Machine-learning estimates, not calculations

formula  theory  remark  result
hexagonal LaGa2 (0001) on a tetragonal Cs2HgO2 (101) substrate  surrogate r2SCAN+rVV10  this method failed a lab check: work of separation  ideal work of separation (W_sep) 2 J m⁻²
hexagonal ZrB2 (11-20) on an orthorhombic Pd7Se4 (010) substrate  surrogate r2SCAN+rVV10  -  ideal work of separation (W_sep) 3.9 J m⁻²
tetragonal Pd4S (110) on a tetragonal TiSb2 (101) substrate  surrogate r2SCAN+rVV10  -  ideal work of separation (W_sep) 3.1 J m⁻²
α-Al (100) on a tetragonal Ta5Si3 (110) substrate  surrogate r2SCAN+rVV10  -  ideal work of separation (W_sep) 3.7 J m⁻²
orthorhombic PtGe2 (101) on a cubic ScNiBi (110) substrate  surrogate r2SCAN+rVV10  this method failed a lab check: work of separation  ideal work of separation (W_sep) 1.9 J m⁻²
cubic RuSi (100) on a cubic CdTe (100) substrate  surrogate r2SCAN+rVV10  -  ideal work of separation (W_sep) 1.3 J m⁻²
TaN (10-10) [P-6m2] on a hexagonal Ho (10-10) substrate  surrogate r2SCAN+rVV10  -  ideal work of separation (W_sep) 3.3 J m⁻²
cubic LaPt2 (111) on a cubic Ba2MgWO6 (111) substrate  surrogate r2SCAN+rVV10  this method failed a lab check: work of separation  ideal work of separation (W_sep) 2.7 J m⁻²
orthorhombic SrSn (010) on a fluorite ThO2 (111) substrate  surrogate r2SCAN+rVV10  this method failed a lab check: work of separation  ideal work of separation (W_sep) 0.6 J m⁻²
orthorhombic Nb2C (201) on a tetragonal SrNb4O6 (001) substrate  surrogate r2SCAN+rVV10  -  ideal work of separation (W_sep) 2.5 J m⁻²
AlB2-type YSi2 (10-10) on a rhombohedral In6WO12 (11-20) substrate  surrogate r2SCAN+rVV10  this method failed a lab check: work of separation  ideal work of separation (W_sep) 1.3 J m⁻²
P42/mnm GeO2(110) on R-3m SrCN2(01-12)  surrogate r2SCAN+rVV10  -  ideal work of separation (W_sep) 1.1 J m⁻²
tetragonal TaO2 (110) on a cubic Ba3SnO (100) substrate  surrogate r2SCAN+rVV10  -  ideal work of separation (W_sep) 1.7 J m⁻²
hexagonal V2AlC (0001) on a B20 PdGa (100) substrate  surrogate r2SCAN+rVV10  -  ideal work of separation (W_sep) 3.8 J m⁻²
I4/mmm BaO2(110) on Fm-3m PbSe(110)  surrogate r2SCAN+rVV10  -  ideal work of separation (W_sep) 0.5 J m⁻²
C2/c Ta6S(10-1) on Pm-3n W(100)  surrogate r2SCAN+rVV10  -  ideal work of separation (W_sep) 4.9 J m⁻²
α-CdP2 (100) on a cubic SrO (100) substrate  surrogate r2SCAN+rVV10  -  ideal work of separation (W_sep) 0.7 J m⁻²
Ibam V6Si5(110) on P63/mmc Sr(0001)  surrogate r2SCAN+rVV10  -  ideal work of separation (W_sep) 2.1 J m⁻²
cubic Si (100) on a rhombohedral Ga2O3 (01-12) substrate  surrogate r2SCAN+rVV10  -  ideal work of separation (W_sep) 2.1 J m⁻²
cubic V3Ge (100) on a cubic K2PtCl6 (100) substrate  surrogate r2SCAN+rVV10  this method failed a lab check: work of separation  ideal work of separation (W_sep) 1.6 J m⁻²
Pm-3m K3OI(100) on F-43m BN(100)  surrogate r2SCAN+rVV10  -  ideal work of separation (W_sep) 3.1 J m⁻²
CrB-type TaB (001) on a hexagonal ScB2 (10-11) substrate  surrogate r2SCAN+rVV10  -  ideal work of separation (W_sep) 6.7 J m⁻²
hexagonal WC (10-10) on a tetragonal Y2BiO2 (103) substrate  surrogate r2SCAN+rVV10  -  ideal work of separation (W_sep) 1.5 J m⁻²
Co(0001) on HfO2(110) (polar orthorhombic hafnia structure)  surrogate r2SCAN+rVV10  this method failed a lab check: a work of adhesion's change between two substrates  separation work 1.8 J m⁻²